ML-r2SCAN predicts that Co2Ni6Zn3 (R-3m, rhombohedral) has a maximum plasma frequency of 6.02 eV. ML-r2SCAN+rVV10 and r2SCAN gives Fe4GeSb2Se (I-42m, tetragonal) a polaron effective mass m_p* (holes) of 0.92 m_e. ML-r2SCAN gives LaErPtPd (F-43m, cubic) a C_abs/V of a small sphere in water (700–1350 nm) of 10.0 μm²/μm³. ML-r2SCAN predicts that La3Pd (P63/mmc) has a plasmonic figure of merit −ε′/ε″ at 633 nm of 0.58. ML-r2SCAN gives CaIr8P2 (C2/m, monoclinic) a real part of the dielectric function at 633 nm of -4.2. ML-r2SCAN+rVV10 gives BaSrS2 (P63/mmc, hexagonal) (at a temperature of 300 K) a frequency below which phonons contribute 90% of κ_L of 113 cm-1. ML-r2SCAN gives Ti3Ga4Si4C (Pm, monoclinic) a cohesive energy of 4.72 eV/atom. ML-r2SCAN gives Sc3TiAl7V18Ru3 (P-62m, hexagonal) an imaginary part of the interband dielectric function at 3 eV of 19.2. ML-r2SCAN+U gives SrV3(GaO3)4 (P1, triclinic) a mean-field ordering temperature of 101 K. ML-r2SCAN gives Ta2PtMg (I4/mmm, tetragonal) a cohesive energy of 6.21 eV/atom. ML-r2SCAN+U predicts that SrMn5AlPO14 (Pnma) (at 300 K) has a κ_lat of 2.55 W/(m·K). ML-HSE06 predicts that SnNbO3Cl (Cc, monoclinic) has a volume of 17.5 Å³/atom. ML-r2SCAN shifted to the HSE06 gap + spin-orbit coupling gives KTlGa2Cl8 (R-3, rhombohedral) an index of refraction n for 589 nm light of 1.77. ML-r2SCAN predicts that CuMg3Ni2O6 (Cm) has a vibrational free energy at 600 K of -34 meV per atom. ML-r2SCAN predicts that LiTe2O6 (Fd-3m) has a formation energy with SOC of -1.19 eV/atom. ML-r2SCAN gives FePt8K2 (C2/m, monoclinic) a volume of 18.8 Å³/atom.